At the ML-DFT-r2SCAN level, CaGaSiN3 [Pna21] shows an electron effective mass of 0.42 m_e.
At the ML-DFT-r2SCAN level, Ba₃SiSe₅ [I4/mcm] shows a high-frequency dielectric constant ε_∞ (r2SCAN) of 5.58.
At the ML-DFT-r2SCAN level, Hf in dilute solid solution in W [Im3̄m] shows a ΔH_sol (elemental solute reference) of -0.17 eV.
According to ML-DFT-r2SCAN, melt-quenched amorphous H₅₀Si₂₀N₂₃O₇ (ρ = 1.978 g/cm³) (remark: a learned potential made the glass) has a static dielectric constant of 4.80.
According to ML-DFT-r2SCAN, FePd4Zn3 [Imm2] has a ħω_p of 4.74 eV.
According to ML-DFT-r2SCAN, In in Cu at 450 K has a Gibbs free energy of grain boundary segregation of -0.57 eV.
At the ML-r2SCAN+U level, V₇MnSr₁₆O₃₂ [C2/m] shows a K_0 of 132 GPa.
At the ML-r2SCAN with HSE06 band edges level, Si vacancy in Sr2Si [Pnma] (in the growth that favours it most) (remark: further charges may be stable) shows a midgap formation energy of 0.21 eV.